{"formula": "rhombohedral Ti2V2CoSiW8", "sg": "R3m", "xc": "ML-r2SCAN meta-GGA", "unscreened plasma frequency [eV]": 3.12}
{"formula": "TmNi2B2C", "sg": "I4/mmm", "xc": "ML-r2SCAN meta-GGA", "unscreened plasma frequency [eV]": 4.81}
{"formula": "cubic Ni12Be3Si", "sg": "Im-3m", "xc": "ML-r2SCAN meta-GGA", "unscreened plasma frequency [eV]": 4.15}
{"formula": "tetragonal ZrCa2Pd9", "sg": "I4/mmm", "xc": "ML-r2SCAN meta-GGA", "unscreened plasma frequency [eV]": 3.74}
{"formula": "hexagonal In3RhAl3Si2", "sg": "P-62m", "xc": "ML-r2SCAN meta-GGA", "unscreened plasma frequency [eV]": 4.79}
{"formula": "orthorhombic BaAg5Te4", "sg": "Immm", "xc": "ML-r²SCAN+rVV10", "unscreened plasma frequency [eV]": 2.23}
{"formula": "orthorhombic Ca2MnGaSe5", "sg": "Cmc21", "xc": "ML-r2SCAN meta-GGA", "unscreened plasma frequency [eV]": 1.21}
{"formula": "LaNi2In", "sg": "Pmma", "xc": "ML-r2SCAN meta-GGA", "unscreened plasma frequency [eV]": 3.59}